Machine-learning estimates, not calculations

Crystal & Theory & Work of separation [J/m²] \\
\hline
strontium(10-11)/Zr2Ni(101) & ML-predicted r2SCAN+rVV10 & 1.57 \\
rubidium fluoride (100)/copper(I) sulfide (101) & ML-predicted r2SCAN+rVV10 & 0.4 \\
P-6m2 MoP(0001) on P42/mnm CoGa3(111) & ML-predicted r2SCAN+rVV10 & 4.2 \\
nickel diantimonide (010)/zirconium monotelluride (10-11) & ML-predicted r2SCAN+rVV10 & 2.1 \\
silver aluminum telluride (101)/zinc selenide (110) & ML-predicted r2SCAN+rVV10 & 0.3 \\
platinum diselenide (0001)/potassium(111) & ML-predicted r2SCAN+rVV10 & 0.91 \\
tantalum diboride (10-12)/diyttrium carbide (0001) & ML-predicted r2SCAN+rVV10 & 3.01 \\
cobalt monogermanide (100)/niobium ditelluride (20-1) & ML-predicted r2SCAN+rVV10 & 1 \\